# A fitted model's guesses for known or invented materials

[ML-r2SCAN+rVV10] interface between Cu (111) and YSi (010) (remark: this method failed a lab check): work of adhesion (lesser of the work of separation and twice the metal surface energy) = 2.3 J/m^2
[ML-r2SCAN+rVV10] Sr(001) on WSi-ended W5Si3(110) (W5Si3 structure) (remark: this method failed a lab check): work of adhesion (lesser of the work of separation and twice the metal surface energy) = 0.8 J/m^2